Estimates, from a fitted model

compound | ML-estimated band gap [eV]
Pb0.89Sn0.11Se, 0.10
Ba0.6Cu0.4NaB5O9, 2.79
SnH6SN2, 3.28
Li0.1Sn0.9O (Fm-3m, cubic), 2.00
B0.15In0.85P, 1.41
MoN2, 1.54
In0.38Ga0.62As, 0.90
KYbSe1.94S0.06, 1.97